Surrogate-model predictions

crystal & theory & remark & result \\
\hline
tetragonal CoPt(100)/orthorhombic YGe3(021) & ML-r2SCAN+rVV10 & - & interface separation energy 3.47 J m⁻² \\
hexagonal Co(10-11)/tetragonal CrO2(101) & ML-r2SCAN+rVV10 & - & interface separation energy 2.44 J m⁻² \\
Rh(001) on a CaWO4(112) substrate & ML-r2SCAN+rVV10 & this method failed a lab check: a work of adhesion's change between two substrates & work of interfacial separation per unit area 1 J m⁻² \\
monoclinic InTaO4(010)/rhombohedral BaNiF6(10-10) & ML-r2SCAN+rVV10 & - & interface separation energy 0.56 J m⁻² \\
Ta(110) on Mg-ended MgB2(0001) (aluminium diboride structure) & ML-r2SCAN+rVV10 & this method has passed no lab check, and failed one on pairs that react & work of interfacial separation per unit area 3.07 J m⁻² \\
cubic TaC(100)/cubic PtSn2(110) & ML-r2SCAN+rVV10 & - & interface separation energy 1.31 J m⁻² \\
tetragonal V5Si3(100)/trigonal MgBr2(0001) & ML-r2SCAN+rVV10 & this method failed a lab check: work of separation & interface separation energy 0.49 J m⁻² \\
Rh(001) on MoB2(01−12) (rhombohedral MoB2 structure) & ML-r2SCAN+rVV10 & this method has passed no lab check, and failed one on pairs that react & work of interfacial separation per unit area 4.84 J m⁻² \\
orthorhombic InS(100)/cubic CsF(100) & ML-r2SCAN+rVV10 & - & interface separation energy 0.15 J m⁻² \\
orthorhombic LaGaO3(001)/double perovskite Ca3WO6(010) & ML-r2SCAN+rVV10 & - & interface separation energy 2.76 J m⁻² \\
Fd-3m LaPt2(110) on C2/m Pt3Si(10-1) & ML-r2SCAN+rVV10 & - & interface separation energy 3.85 J m⁻² \\
rutile RuO2(110)/β-Ag2MoO4(110) & ML-r2SCAN+rVV10 & this method failed a lab check: work of separation & interface separation energy 0.96 J m⁻² \\
Mg(0001) on GeO2(110) (rutile structure) & ML-r2SCAN+rVV10 & this method failed a lab check: a work of adhesion's change between two substrates & work of interfacial separation per unit area 1.74 J m⁻² \\
P-3m1 CaMg2Sb2(0001) on I-42d ZnGeAs2(110) & ML-r2SCAN+rVV10 & - & interface separation energy 0.78 J m⁻² \\
Pm-3m BaMoO3(111) on Pnma Pd3B(010) & ML-r2SCAN+rVV10 & - & interface separation energy 3.19 J m⁻² \\
hexagonal Cr2AlC(0001)/hexagonal K3As(10-10) & ML-r2SCAN+rVV10 & this method failed a lab check: work of separation & interface separation energy 0.92 J m⁻² \\
Fddd TiGe2(010) on I4/mcm Ta5Ge3(110) & ML-r2SCAN+rVV10 & - & interface separation energy 3.49 J m⁻² \\
Fm-3m ZrN(100) on Pm-3n Mo3Ge(100) & ML-r2SCAN+rVV10 & - & interface separation energy 2.9 J m⁻² \\
R-3m Ti5Al2C3(0001) on Fm-3m LaH2(111) & ML-r2SCAN+rVV10 & - & interface separation energy 2.05 J m⁻² \\
AlB2-type YSi2(11-20)/hexagonal MoC(10-10) & ML-r2SCAN+rVV10 & - & interface separation energy 2.72 J m⁻² \\
Heusler Co2MnSn(100)/cubic MgAu(100) & ML-r2SCAN+rVV10 & - & interface separation energy 2.98 J m⁻² \\
rhombohedral Ni3C(01-12)/tetragonal WSi2(110) & ML-r2SCAN+rVV10 & - & interface separation energy 4.45 J m⁻² \\
Cu(111) on a Ta-terminated tungsten carbide-structured TaN(10−12) substrate & ML-r2SCAN+rVV10 & this method has passed no lab check, and failed one on pairs that react & work of interfacial separation per unit area 3.73 J m⁻² \\
AlB2-type YSi2(10-10)/stannite Cu2CdSnTe4(001) & ML-r2SCAN+rVV10 & this method failed a lab check: work of separation & interface separation energy 0.86 J m⁻² \\
P4/mbm YB4(110) on Fm-3m Cu(100) & ML-r2SCAN+rVV10 & - & interface separation energy 3.21 J m⁻² \\
P-62m TaN(10-10) on Pm-3m CoGa(111) & ML-r2SCAN+rVV10 & - & interface separation energy 4.13 J m⁻² \\
trigonal IrGe4(0001)/hexagonal ZnO(0001)A & ML-r2SCAN+rVV10 & this method failed a lab check: work of separation & interface separation energy 2.41 J m⁻² \\
cubic LaRh2(111)/B2 ErMg(111) & ML-r2SCAN+rVV10 & - & interface separation energy 3.14 J m⁻² \\
Fm-3m LuN(100) on I4/mmm Sr2TiO4(001) & ML-r2SCAN+rVV10 & - & interface separation energy 0.78 J m⁻² \\
tetragonal HfO2(101)/xenotime TbPO4(100) & ML-r2SCAN+rVV10 & - & interface separation energy 1.57 J m⁻² \\
Ru(0001) on a LiGaO2(010) substrate & ML-r2SCAN+rVV10 & this method failed a lab check: a work of adhesion's change between two substrates & work of interfacial separation per unit area 1.8 J m⁻² \\
trigonal NiTe2(0001)/orthorhombic PtSi(011) & ML-r2SCAN+rVV10 & - & interface separation energy 1.12 J m⁻² \\